Rough figures, taken from calculations and perturbed at random.

Turning to the WSe₂/Mo₀.₂₅W₀.₇₅Se₂ vdW heterojunction (remark: this method failed a lab check: barrier for holes), the approximate r²SCAN+rVV10 with HSE06 band edges hole barrier from the lower sheet into the upper amounts to about 0.34 eV.
The hole barrier from the lower sheet into the upper that approximate r²SCAN+rVV10 with HSE06 band edges assigns to CdPSe3 on In2Se3-oct (remark: this method failed a lab check: barrier for holes) is about -0.50 eV.
The approximate r²SCAN+rVV10 with HSE06 band edges functional places the hole barrier from the lower sheet into the upper for the GeH/BiTeBr vdW heterojunction (remark: unreliable, as it has next to no gap; this method failed a lab check: barrier for holes) at about -1.7 eV.
For the hole barrier from the lower sheet into the upper of the PtTeSe/WTeS vdW heterojunction (remark: this method failed a lab check: barrier for holes), approximate r²SCAN+rVV10 with HSE06 band edges yields -0.1 eV.
Based on approximate r²SCAN+rVV10 with HSE06 band edges, the hole barrier from the lower sheet into the upper for the MoTeS/MoSe₂ vdW heterojunction (remark: this method failed a lab check: barrier for holes) is estimated at about 0.78 eV.
In the approximate r²SCAN+rVV10 with HSE06 band edges description of the Ca(OH)₂/SnS vdW heterojunction (remark: this method failed a lab check: barrier for holes), the hole barrier from the lower sheet into the upper is about 1.3 eV.
Applied to PtSe2 on ZnPS3 (remark: this method failed a lab check: barrier for holes), approximate r²SCAN+rVV10 with HSE06 band edges gives the hole barrier from the lower sheet into the upper as -1.14 eV.
Based on approximate r²SCAN+rVV10 with HSE06 band edges, the hole barrier from the lower sheet into the upper for the PbI₂/Mo₀.₂₅W₀.₇₅S₂ vdW heterojunction (remark: this method failed a lab check: barrier for holes) is estimated at about 0.9 eV.
Q: What is the approximate r²SCAN+rVV10 with HSE06 band edges hole barrier from the lower sheet into the upper for the ZrSSe/SiH vdW heterojunction (remark: unreliable, as it has next to no gap; this method failed a lab check: barrier for holes)? A: 0.88 eV.
With exchange and correlation described by approximate r²SCAN+rVV10 with HSE06 band edges, the hole barrier from the lower sheet into the upper for the PtTeSe/InSe vdW heterojunction (remark: this method failed a lab check: barrier for holes) is -0.82 eV.
Property: hole barrier from the lower sheet into the upper; system: HfNCl on TeO2 (remark: this method failed a lab check: barrier for holes); approximate r²SCAN+rVV10 with HSE06 band edges value: about 0.69 eV.
With exchange and correlation described by approximate r²SCAN+rVV10 with HSE06 band edges, the hole barrier from the lower sheet into the upper for the WSSe/PtSe₂ vdW heterojunction (remark: this method failed a lab check: barrier for holes) is about -0.57 eV.
If approximate r²SCAN+rVV10 with HSE06 band edges is used for the MgI₂/MoSe₂ vdW heterojunction (remark: this method failed a lab check: barrier for holes), the resulting hole barrier from the lower sheet into the upper is 1.55 eV.
Q: What is the approximate r²SCAN+rVV10 with HSE06 band edges hole barrier from the lower sheet into the upper for the MgAl₂Se₄/GeS vdW heterojunction (remark: this method failed a lab check: barrier for holes)? A: about -0.3 eV.
Approximate r²SCAN+rVV10 with HSE06 band edges predicts the hole barrier from the lower sheet into the upper for the MoSi₂N₄/Mo₀.₂₅W₀.₇₅Te₂ vdW heterojunction (remark: this method failed a lab check: barrier for holes) to be 0.89 eV.
The predicted hole barrier from the lower sheet into the upper for ZrS3 on GeH (remark: unreliable, as it has next to no gap; this method failed a lab check: barrier for holes), using approximate r²SCAN+rVV10 with HSE06 band edges, is about 2.28 eV.
